Q: What does ML-r²SCANh give for NaNbO3 (space group R-3c)?
A: The high-frequency relative permittivity is 4.92.

Q: What does ML-r2SCAN give for La8AuPb2 (space group C2/m)?
A: The ħω_p is 2.02 eV.

Task: estimate the ML-r2SCAN result for Ru4ZnSi4(001) (space group Immm).
Answer: r2SCAN E_ad(OH) -0.70 eV

Q: What does ML-r2SCAN give for NaUO2(VO3)3 (space group R-3c)?
A: The ε_s is 9.3.

Q: What does ML-r2SCAN give for Sr2AgZn2Nb3O12 (space group P-1) (temperature: 300)?
A: The isotopically pure average lattice thermal conductivity at room temperature (r2SCAN, BTE) is 1.57 W m⁻¹ K⁻¹.

Q: What does ML-r²SCAN+U give for Ca5Cr3O12Cl (space group P63) (at 300 K)?
A: The isotopically pure lattice thermal conductivity is 1.20 W m⁻¹ K⁻¹.

Task: estimate the ML-r²SCAN+rVV10 with HSE06 band edges result for Si(100) (Fd-3m) on SrSi6N8(100) (Imm2).
Answer: valence-band edge of Si above that of SrSi6N8 2.29 eV

Q: What does ML-r²SCAN with HSE06 band edges give for the point defect Vac_O in nickel(II) chromate (space group P2/c) (remark: further charges may be stable)?
A: The (0/+1) CTL above the VBM is 1.67 eV.